Estimated by a model fitted to DFT

Compound; Method; Remark; Work of separation [J/m^2]
Th(110) (Fm-3m)/SrMg(100) (Pm-3m); ML-predicted r2SCAN+rVV10; -; 1.57
MgF2(100) (P42/mnm)/Mg2Si(111) (Fm-3m); ML-predicted r2SCAN+rVV10; -; 0.53
R-3c Ti2O3(11-20) on Pmmn Ag3Sn(001); ML-predicted r2SCAN+rVV10; -; 1.04
Sr2Nb5O9(001) (P4/mmm)/LaOS(201) (Cmce); ML-predicted r2SCAN+rVV10; this method failed a lab check: work of separation; 1.24
Zr3Te(100) (I-4)/Cu(100) (Fm-3m); ML-predicted r2SCAN+rVV10; -; 2.71
Pm-3m MgAu(110) on I4/mmm Ca4P2O(001); ML-predicted r2SCAN+rVV10; this method failed a lab check: work of separation; 0.95
Cu(100) (Fm-3m)/Nb3Au(111) (Pm-3n); ML-predicted r2SCAN+rVV10; -; 3.47
Fd-3m HfW2(111) on Fm-3m Ac(111); ML-predicted r2SCAN+rVV10; -; 3.1